At the ML-hybrid DFT (HSE06) level, Sc2Ti4O11 in #15 shows a refractive index of 2.19.